Approximate values from a learned model for real and hypothetical materials (not calculations):

1. monoclinic Co2Os3Ga3O16 in Cm, #8: ML-r2SCAN+U slope of ln(magnetic moment) vs. ln(volume) 0.7
2. tetragonal Au2CoIn in P4/m, #83: ML-DFT-r2SCAN slope of ln(magnetic moment) vs. ln(volume) 0.6
3. hexagonal Hf3Ti3FeSb2 in P-62m, #189: ML-DFT-r2SCAN slope of ln(magnetic moment) vs. ln(volume) 4.5
4. Al2FeSn6 in Cmmm: ML-DFT-r2SCAN slope of ln(magnetic moment) vs. ln(volume) 1.8
5. tetragonal FeRu4IrGa2 in P4/mmm, #123: ML-DFT-r2SCAN slope of ln(magnetic moment) vs. ln(volume) 0.9
6. tetragonal Sc6Ni7Mg16 in P4/nmm, #129: ML-DFT-r2SCAN slope of ln(magnetic moment) vs. ln(volume) 2.0
7. orthorhombic Cr4GeB2Mo2 in Immm, #71: ML-DFT-r2SCAN slope of ln(magnetic moment) vs. ln(volume) 3.2
8. tetragonal Sc5CuIn4 in P4/mmm, #123: ML-DFT-r2SCAN slope of ln(magnetic moment) vs. ln(volume) 0.4
9. MnCo2Pd in I4/mmm: ML-DFT-r2SCAN slope of ln(magnetic moment) vs. ln(volume) 0.5
10. cubic YHfFe4 in F-43m, #216: ML-DFT-r2SCAN slope of ln(magnetic moment) vs. ln(volume) 1.0
11. monoclinic CaTi8Mn4C2O3 in Pm, #6: ML-DFT-r2SCAN slope of ln(magnetic moment) vs. ln(volume) 1.2
12. monoclinic Sr3ZnCoO6 in C2/c, #15: ML-r2SCAN+U slope of ln(magnetic moment) vs. ln(volume) 0.8
13. trigonal Co4Bi2O9 in P-3c1, #165: ML-r2SCAN+U slope of ln(magnetic moment) vs. ln(volume) 0.4
14. Mo2SiO4 in Pnma: ML-r2SCAN+U slope of ln(magnetic moment) vs. ln(volume) 0.3
15. GaMn5Pt7 in Cm: ML-DFT-r2SCAN slope of ln(magnetic moment) vs. ln(volume) 0.4
16. C4NiPt3 in C2/m: ML-DFT-r2SCAN slope of ln(magnetic moment) vs. ln(volume) 2.9
17. tetragonal V2CrPd9 in P4/mmm, #123: ML-DFT-r2SCAN slope of ln(magnetic moment) vs. ln(volume) 0.7
18. trigonal BaIrP2O8 in P-3, #147: ML-DFT-r2SCAN slope of ln(magnetic moment) vs. ln(volume) 0.1
19. triclinic Tl2Cu2Si4O11 in P-1, #2: ML-DFT-r2SCAN slope of ln(magnetic moment) vs. ln(volume) 0.0
20. monoclinic Ca2MgRuO6 in P2_1/c, #14: ML-DFT-r2SCAN slope of ln(magnetic moment) vs. ln(volume) 0.1
21. hexagonal Zn2Ga10Fe7Pt in P-6m2, #187: ML-DFT-r2SCAN slope of ln(magnetic moment) vs. ln(volume) 1.1
22. Hf2IrAu3 in P4mm: ML-DFT-r2SCAN slope of ln(magnetic moment) vs. ln(volume) 1.2
23. orthorhombic NiGe2SiO7 in Imm2, #44: ML-r2SCAN+U slope of ln(magnetic moment) vs. ln(volume) 0.0
24. monoclinic Ti2CrP in P2_1/m, #11: ML-DFT-r2SCAN slope of ln(magnetic moment) vs. ln(volume) 5.1
25. MnBe2ZnS4 in P21: ML-DFT-r2SCAN slope of ln(magnetic moment) vs. ln(volume) 0.2
26. orthorhombic Y3Mg2Ir2 in Cmmm, #65: ML-DFT-r2SCAN slope of ln(magnetic moment) vs. ln(volume) 1.4
27. orthorhombic Mg4Ni2Sb6O21 in C222, #21: ML-r2SCAN+U slope of ln(magnetic moment) vs. ln(volume) 0.0
28. tetragonal Nb3Ir5B2 in P4/mbm, #127: ML-DFT-r2SCAN slope of ln(magnetic moment) vs. ln(volume) 4.1
29. triclinic Ra2Co13Sn2Ge3H2O26 in P-1, #2: ML-r2SCAN+U slope of ln(magnetic moment) vs. ln(volume) 0.1
30. cubic FeRhIrGe in F-43m, #216: ML-DFT-r2SCAN slope of ln(magnetic moment) vs. ln(volume) 0.4
31. La3Ni2RhPt6 in R-3m: ML-DFT-r2SCAN slope of ln(magnetic moment) vs. ln(volume) 3.0
32. rhombohedral Ti15IrS32 in R3m, #160: ML-DFT-r2SCAN slope of ln(magnetic moment) vs. ln(volume) 1.2